ML-DFT (r2SCAN) gives tetragonal Ba2ZnO2F2 [I4/mmm, no. 139] an energy separation to the next conduction band of 1.76 eV.
ML-DFT (r2SCAN) gives hexagonal Mn3As [P63/mmc, no. 194] a largest atom-resolved magnetic moment of 3.86 μ_B.
ML-r²SCAN with HSE06 band edges predicts that a F dopant on a Se site (FSe) in tetragonal Al2GeSe [I-42d, no. 122] (in the growth regime where the defect forms most readily) (remark: further charges may be stable) has a formation energy (charge +1, Fermi level at VBM) of 1.23 eV.
ML-r²SCAN with spin–orbit coupling predicts that TlLaS2 [R-3m] has a conduction-band spin splitting of 0.0 meV.